Rough figures, taken from calculations and perturbed at random

approximate HSE06 hybrid DFT predicts that Lu on Hf's site next to interstitial F in monoclinic HfO2 (P21/c) (remark: the host may rearrange around Lu_Hf–F_i(-1); Lu_Hf–F_i can rearrange into a lower defect; the host may rearrange around F_i(0); F_i can rearrange into a lower defect) has an E$_{b}$ (Lu$_{Hf}$ (q = -1) + F$_{i}$ (q = 0) ⇌ (Lu$_{Hf}$-F$_{i}$) (q = -1), energy released on pairing) of 0.48 eV.